{"formula": "Cs₂PuCl₆", "sg": "P6₃mc", "xc": "ML-HSE06", "estimated band gap [eV]": 2.76}
{"formula": "Rh(111)–rhombohedral perovskite-structured LaAlO₃(10−10) interface", "xc": "ML-r2SCAN+rVV10", "remark": "this method failed a lab check", "work of separation [J/m²]": 1.25}
{"formula": "BiScO₃/SrTiO₃ heterostructure on a (001) BiScO₃ substrate", "xc": "an ML model of a dielectric-dependent hybrid + spin-orbit coupling", "remark": "this method failed a lab check", "hole barrier from the first layer into the second [eV]": 0.41}
{"formula": "LaSnW₂O₉", "sg": "P2₁/c", "xc": "ML-r2SCAN+rVV10", "shear modulus [GPa]": 49.0}